Machine-learning estimates, not calculations

We ran surrogate r2SCAN meta-GGA on sodium diffusing interstitially in GaP (q=+1) and found that its migration barrier is 1.06 eV. We ran ML-HSE06 hybrid DFT on Ga on As's site next to interstitial Li in zinc-blende AlAs (F-43m) and found that its binding energy (positive if they attract) (Ga_As(-2) + Li_i(+1) → Ga_As–Li_i(-1)) is 1.03 eV. When a pair made of barium at the hafnium position and strontium at the hafnium position (Ba_Hf–Sr_Hf) in monoclinic HfO2 (P2_1/c, monoclinic) is calculated with ML-estimated HSE06 hybrid DFT, the binding energy (positive if they attract) (between neutral defects) is 1.71 eV. When a pair made of boron at the aluminum position and an interstitial potassium atom (B_Al–K_i) in theta-Al2O3 is calculated with surrogate HSE06 hybrid DFT, the binding energy (positive if they attract) (Fermi level at mid-gap) is 0.4 eV. We ran ML-predicted HSE06 hybrid DFT on carbon diffusing interstitially in orthorhombic Si2N2O (Cmc2_1, orthorhombic) (q=0) and found that its migration barrier is 1.66 eV. When interstitial O next to interstitial vanadium (V, which isn't a vacancy) in diamond cubic Si (Fd-3m) is calculated with ML-predicted HSE06 hybrid DFT, the binding energy (positive if they attract) (Fermi level at the conduction band's bottom) is 0.66 eV. We ran estimated HSE06 hybrid DFT on a pair made of silicon at the oxygen position and an interstitial fluorine atom (Si_O–F_i) in cubic In2O3 (remark: shallow levels aren't counted) and found that its transition level above valence band (+3/+1) is 2.06 eV. We ran ML-estimated HSE06 hybrid DFT on a pair made of lanthanum at the aluminum position and zirconium at the aluminum position (La_Al–Zr_Al) in AlN and found that its binding energy (positive if they attract) (Fermi level at the conduction band's bottom) is 0.51 eV. We ran surrogate HSE06 hybrid DFT on a pair made of copper at the hafnium position and yttrium at the hafnium position (Cu_Hf–Y_Hf) in ordered Hf0.5Zr0.5O2 (Pc, monoclinic) (ordered alloy phase) (remark: shallow levels aren't counted) and found that its transition level above valence band (-1/-2) is 1.37 eV. We ran ML-predicted HSE06 hybrid DFT on a pair made of chlorine at the carbon position and a silicon interstitial (Cl_C–Si_i) in 4H-SiC (P6_3mc, hexagonal) and found that its binding energy (positive if they attract) (Cl_C(0) + Si_i(0) → Cl_C–Si_i(0)) is 3.33 eV. We ran estimated HSE06 hybrid DFT on B on Zn's site next to Hf on Zn's site in zincite (ZnO) and found that its binding energy (positive if they attract) (between neutral defects) is -0.59 eV. We ran ML-predicted HSE06 hybrid DFT on a pair made of tungsten at the zirconium position and an interstitial hydrogen atom (W_Zr–H_i) in m-ZrO2 (remark: shallow levels aren't counted) and found that its transition level above valence band (0/-1) is 4.4 eV.